Estimates, from a fitted model

Columns: ML-estimated heat of formation [eV/at.]; ML-estimated Debye temperature θ_D [kelvins]
Sc3C2 -0.71 550
AgH2N (I-4) 0.07 210
SrZr₃SiF₁₈ -3.91 350
PdC₄S₂Br₂ 0.15 160
AgYbF₄ -3.19 280
I₃N 0.35 100
KDyCl₄ -2.50 180
LiH₂F₃ -2.20 390
cobalt diboride -0.19 800
CsIF₂ -1.98 140
Mo₃C₂ -0.15 620
Ca₂PrO₄ -3.37 450
Pb₀.₉₂Mn₀.₀₈Cl₂ -1.27 150
BrF₂ -0.84 170
Li₃Sn (Pmmn, #59) -0.39 340
InS₂ -0.58 250